Predictions of a model fitted to DFT (not calculations)

* RhY<sub>2</sub> [#205]: ML-r²SCAN elastic constant (C44) 16.7 GPa
* Ca<sub>2</sub>Ag<sub>2</sub>O<sub>5</sub> [#55]: ML-r2SCAN+U elastic constant (C44) 39.2 GPa
* Sm<sub>2</sub>Ti<sub>2</sub>O<sub>7</sub> (samarium dititanate) [#114]: ML-r²SCAN elastic constant (C44) 87.7 GPa
* Ti<sub>3</sub>Mn<sub>2</sub>Ag [#123]: ML-r²SCAN elastic constant (C44) 51.1 GPa
* YPd3Ta2 [P63/mmc]: ML-r²SCAN elastic constant (C44) 49.4 GPa
* Sn(OH)<sub>2</sub> [#164]: ML-r2SCAN+rVV10 elastic constant (C44) 13.3 GPa
* Zr<sub>3</sub>Au<sub>4</sub>Ga [#123]: ML-r²SCAN elastic constant (C44) 43.8 GPa
* BiPS<sub>4</sub> (bismuth tetrathiophosphate) [#73]: ML-r2SCAN+rVV10 elastic constant (C44) 15.3 GPa
* MgPt4Pd [C2/m]: ML-r²SCAN elastic constant (C44) 77.2 GPa
* La(SeO<sub>4</sub>)F [#62]: ML-r²SCAN elastic constant (C44) 18.2 GPa
* Sr<sub>2</sub>Pt<sub>6</sub>CrB [#166]: ML-r²SCAN elastic constant (C44) 42.2 GPa
* BaFe<sub>2</sub>In<sub>2</sub> [#70]: ML-r²SCAN elastic constant (C44) 20.8 GPa